Properties predicted by machine learning for materials that may not exist.

When Y6BiAs2Te3 in Pmmn is calculated with ML-r2SCAN+rVV10, the ΔH_f is -1.62 eV per atom.
When monoclinic Ru8I2O15 in Pm, monoclinic is calculated with ML-DFT (r2SCAN), the ΔH_f is -0.97 eV per atom.